Estimated by a model fitted to DFT

Within estimated r2SCAN+rVV10, hexagonal YCu5(10-10) on CaF2-type NiSi2(111) is found to have a work of separation of 2.72 J m-2.
Within estimated r2SCAN+rVV10, monoclinic TaSe3(10-2) on orthorhombic inverse perovskite Sr3SiO(001) (remark: this method failed a lab check: work of separation) is found to have a work of separation of 1.43 J m-2.
Within estimated r2SCAN+rVV10, Pm-3m ScPt(110) on P63/mmc Be(0001) is found to have a work of separation of 2.82 J m-2.
cubic NiAl(110) on rhombohedral RbHoSe2(10-14) was studied in estimated r2SCAN+rVV10 (remark: this method failed a lab check: work of separation), where its work of separation equals 0.76 J m-2.
hexagonal Zr(0001) on A15 Nb3Au(100) was studied in estimated r2SCAN+rVV10, where its work of separation equals 3.95 J m-2.
Im-3m Cr(100) on P63/mmc Hf(10-11) was studied in estimated r2SCAN+rVV10, where its work of separation equals 3.41 J m-2.
face-centered cubic Al(110) on orthorhombic LaLuO3(100) was studied in estimated r2SCAN+rVV10 (remark: this method failed a lab check: work of separation), where its work of separation equals 1.67 J m-2.
Fm-3m CoSi2(110) on Pm-3m TbMg(100) was studied in estimated r2SCAN+rVV10, where its work of separation equals 3.4 J m-2.
body-centered cubic V(110) on orthorhombic LaInO3(100) was studied in estimated r2SCAN+rVV10 (remark: this method failed a lab check: work of separation), where its work of separation equals 3.64 J m-2.
α-CaF2(110) on PbFCl-type NdSF(001) was studied in estimated r2SCAN+rVV10, where its work of separation equals 0.57 J m-2.
Within estimated r2SCAN+rVV10, tetragonal Mo2B(211) on cubic LaZn(110) is found to have a work of separation of 3.13 J m-2.
Within estimated r2SCAN+rVV10, Pm-3m Ni3Si(110) on Fm-3m BaTe(100) (remark: this method failed a lab check: work of separation) is found to have a work of separation of 1.66 J m-2.
Within estimated r2SCAN+rVV10, rhombohedral perovskite LaCuO3(01-12) on cubic CoSi2(110) is found to have a work of separation of 4.66 J m-2.
Within estimated r2SCAN+rVV10, hexagonal NiSb(10-11) on trigonal Sb2Te(0001) is found to have a work of separation of 1.28 J m-2.
Within estimated r2SCAN+rVV10, tetragonal Bi2OS2(001) on tetragonal Si3Ge(210) [diamond structure (310)] is found to have a work of separation of 0.79 J m-2.
Within estimated r2SCAN+rVV10, tetragonal Hf3Te2(001) on orthorhombic perovskite SrNbO3(010) is found to have a work of separation of 0.87 J m-2.
Within estimated r2SCAN+rVV10, Pnma Ni3B(011) on Pbcn MgNb2O6(110) (remark: this method failed a lab check: work of separation) is found to have a work of separation of 1.66 J m-2.
Within estimated r2SCAN+rVV10, orthorhombic NiGe(001) on rhombohedral KBrO3(11-20) (remark: this method failed a lab check: work of separation) is found to have a work of separation of 1.27 J m-2.
tetragonal CuAu(101) on cubic LaZn(110) was studied in estimated r2SCAN+rVV10, where its work of separation equals 2.53 J m-2.
orthorhombic perovskite GdGaO3(001) on cubic Cu3TaSe4(110) was studied in estimated r2SCAN+rVV10, where its work of separation equals 0.99 J m-2.
Within estimated r2SCAN+rVV10, cubic V3Si(100) on cubic HfC(100) is found to have a work of separation of 3.52 J m-2.
Within estimated r2SCAN+rVV10, Pnma NiSi(001) on C2/m NbAs2(20-1) is found to have a work of separation of 2.18 J m-2.
hexagonal Hf(0001) on rhombohedral NaErS2(10-14) was studied in estimated r2SCAN+rVV10 (remark: this method failed a lab check: work of separation), where its work of separation equals 1.56 J m-2.
Within estimated r2SCAN+rVV10, monoclinic MoO2(100) on orthorhombic InSbS3(001) (remark: this method failed a lab check: work of separation) is found to have a work of separation of 0.73 J m-2.
Within estimated r2SCAN+rVV10, body-centered cubic Nb(100) on rhombohedral KLaO2(0001) (remark: this method failed a lab check: work of separation) is found to have a work of separation of 0.41 J m-2.
cubic FeRh(100) on cubic SrTiO3(100) was studied in estimated r2SCAN+rVV10 (remark: this method failed a lab check: work of separation), where its work of separation equals 2.44 J m-2.
Within estimated r2SCAN+rVV10, cubic LaRu2(111) on FeSi-type PdGa(110) is found to have a work of separation of 3 J m-2.
cubic BaSnO3(110) on cubic ZnSe(100) was studied in estimated r2SCAN+rVV10, where its work of separation equals 0.89 J m-2.
rhombohedral Ni3S2(10-11) on tetragonal TiGa3(112) was studied in estimated r2SCAN+rVV10, where its work of separation equals 1.74 J m-2.
Within estimated r2SCAN+rVV10, P4/nmm BiOBr(001) on R-3m Sr2NBr(10-11) is found to have a work of separation of 0.42 J m-2.
Within estimated r2SCAN+rVV10, Fm-3m Pt(110) on P213 FeSi(110) (remark: this method failed a lab check: work of separation) is found to have a work of separation of 4.43 J m-2.
Within estimated r2SCAN+rVV10, Pna21 LiB3O5(100) on Pnma GdAlO3(001) is found to have a work of separation of 2.11 J m-2.